These calculated values have been blurred a little, so none is exact

h-BN in P6₃/mmc, nearest-neighbor V_B–Be_B pair by approximate hybrid DFT (HSE06) (remark: Be_B–v_B can rearrange into a lower defect; v_B can rearrange into a lower defect) => binding energy (positive means attraction) for (Be_B-V_B)⁻² formed from Be_B⁻¹ + V_B⁻¹ 0.09 eV
wurtzite AlN, nearest-neighbor Zn_Al–Ti_Al pair by approximate hybrid DFT (HSE06) => binding energy (positive means attraction) for neutral pair from neutral constituents 3.21 eV
diamond cubic Si in Fd3̄m, nearest-neighbor Naᵢ–Au_Si pair by approximate hybrid DFT (HSE06) => binding energy (positive means attraction) for (Au_Si-Naᵢ)⁺¹ formed from Au_Si⁰ + Naᵢ⁺¹ -0.01 eV
monoclinic HfO₂, nearest-neighbor Fᵢ–N_O pair by approximate hybrid DFT (HSE06) (remark: N_O–F_i(+4) can rearrange into a lower defect; the host may rearrange around N_O–F_i(+4); N_O–F_i can rearrange into a lower defect; the host may rearrange around F_i(0); F_i can rearrange into a lower defect) => binding energy (positive means attraction) for (N_O-Fᵢ)⁺⁴ formed from N_O⁺⁴ + Fᵢ⁰ 1.91 eV
wurtzite GaN, nearest-neighbor V_N–Zn_Ga pair by approximate hybrid DFT (HSE06) => binding energy (positive means attraction) for neutral pair from neutral constituents 3.63 eV
β-Si3N4 in P63/m, B on Si's site next to a vacancy of N by approximate hybrid DFT (HSE06) => binding energy (positive means attraction) for (B_Si-V_N)⁺² formed from B_Si⁻¹ + V_N⁺³ 4.18 eV
wurtzite ZnO in P63mc, S on O's site next to a vacancy of Zn by approximate hybrid DFT (HSE06) (remark: S_O–v_Zn can rearrange into a lower defect) => binding energy (positive means attraction) for neutral pair from neutral constituents 2.39 eV
monoclinic HfO₄Zr in Pc, nearest-neighbor Y_Zr–Mg_Hf pair, ordered alloy phase by approximate hybrid DFT (HSE06) (remark: the host may rearrange around Mg_Hf–Y_Zr(+1); the host may rearrange around Mg_Hf(+1); a lower state of Mg_Hf(+1) may be missing) => binding energy (positive means attraction) for (Mg_Hf-Y_Zr)⁺¹ formed from Mg_Hf⁺¹ + Y_Zr⁰ 0.95 eV
zinc-blende AsGa in F4̄3m, nearest-neighbor Si_Ga–Se_As pair by approximate hybrid DFT (HSE06) => binding energy (positive means attraction) for neutral pair from neutral constituents -0.14 eV
α-Al2O3 in R-3c, Cl on O's site next to Y on Al's site by approximate hybrid DFT (HSE06) => binding energy (positive means attraction) for (Cl_O-Y_Al)⁺¹ formed from Cl_O⁺¹ + Y_Al⁰ 0.37 eV